According to ML-r2SCAN, Sr<sub>4</sub>GaNbO<sub>8</sub> (space group Cmmm, No. 65) (at 300 K) has a phonon frequency at which cumulative κ<sub>lat</sub> reaches 90% of the total of 324 cm^-1.
According to ML-r2SCAN, Sc5FeRh6 (space group Immm) has a root mean square (RMS) electron velocity on the Fermi surface of 5.0 ×10⁵ m/s.